Predictions of a model fitted to DFT.

rhombohedral LaAlO3(10-14) on CuInS2(101), fit 2 was studied in ML-r2SCAN+rVV10 with HSE06 band edges, where its hole barrier from LaAlO3 into CuInS2 equals -2.6 eV. The (010) surface of FeInS3 (Cc) was studied in ML-r2SCAN+rVV10, where its ionization potential equals 6.1 eV. Mg2TiO4 (P1) was studied in ML-r2SCAN, where its electronic contribution to the dielectric constant from r2SCAN equals 3.9. Sc3InSe6 (P2) was studied in ML-r2SCAN and r2SCAN+rVV10, where its ε_inf equals 9. Within an ML model of a dielectric-dependent hybrid + SOC, AgNbO3/Ba0.5Sr0.5Hf0.25Ti0.75O3 on KTaO3(001) (remark: this method failed a lab check) is found to have an electron barrier from AgNbO3 into Ba0.5Sr0.5Hf0.25Ti0.75O3 of 0.6 eV. Within ML-r2SCAN, Ba6Fe25S27 (P-4m2) is found to have an electronic contribution to the dielectric constant from r2SCAN of 12. Within ML-r2SCAN, Sr2Ni2In (Immm) is found to have a Drude plasma frequency of 3.6 eV. a PtTe2 contact to GaSe monolayer was studied in ML-r2SCAN+rVV10, where its unrelaxed separation energy per unit area equals 0.2 J m-2. Within ML-r2SCAN, Ag3MgIn (P4/nmm) is found to have a ΔHf of -0.1 eV per atom. Within ML-r2SCAN, AgHg2InTe4 (I-42m) is found to have a ΔHf of -0.3 eV per atom. Within ML-r2SCAN, the dilute limit of Ge doping in In (I41/amd) is found to have a dissolution energy from the elemental solute of 0.7 eV. Within ML-r2SCAN+rVV10 with HSE06 band edges, Rb2ZnCl4(001) on AgAlS2(101), fit 2 is found to have a hole barrier from Rb2ZnCl4 into AgAlS2 of -2.1 eV. I4/mmm MoSi2(110) on Pmc21 ScAlN2(100) [wurtzite (11-20)] was studied in ML-r2SCAN+rVV10 (remark: this method failed a lab check), where its work of separation per unit area equals 2.1 J m-2. Within ML-HSE06, a (010)-oriented surface of Pd(SO3)2 (P21/c) (from the bulk band edges) is found to have an ionization potential of 9.5 eV. Within ML-r2SCAN+rVV10, a Mg(0001) contact to ZrS3 monolayer is found to have an unrelaxed separation energy per unit area of 2.6 J m-2. Within ML-r2SCAN+rVV10, a neutral vacancy on the Sn sublattice in Rb8Y8TiSn7S32 (Pnma) (tin chemical potential at its upper limit) is found to have a defect formation enthalpy ΔHf of 3.0 eV.